Output of a DFT surrogate for real and hypothetical materials (not first-principles results)

At the ML-HSE level, AgMgScSe3 in R3m, No. 160 shows an estimated band gap of 2.0 eV. According to ML-HSE, K2TiUO6 in R32 has an estimated band gap of 3.8 eV. At the ML-HSE level, MgAg2TiSe4 in P3m1, No. 156 shows an estimated band gap of 0.8 eV. At the ML-HSE level, Zr6Al4Cr16N3 in R3c, No. 161 shows an estimated band gap of 0.0 eV. At the ML-HSE level, Lu6WO12 in P42/mbc, No. 135 shows an estimated band gap of 4.0 eV. At the ML-HSE level, TaMo7F48 in I4/m, No. 87 shows an estimated band gap of 0.8 eV. According to ML-GW (G₀W₀@r²SCAN), Ba4GeTi3O12 in I4mm, No. 107 has an estimated band gap of 3.7 eV. At the ML-HSE level, (SiO2)(BBr3)2 in P-1 shows an estimated band gap of 5.6 eV. At the ML-HSE level, NiNaAlBr6 in P21/m, No. 11 shows an estimated band gap of 3.6 eV. At the ML-HSE level, RbCaNpBr6 in P-31c, No. 163 shows an estimated band gap of 3.9 eV. According to ML-HSE, Y2ScVO6 in Pm, No. 6 has an estimated band gap of 2.9 eV. According to ML-DD-r²SCANH with spin-orbit coupling, MgCdTeS in P3m1 has an estimated band gap of 2.0 eV.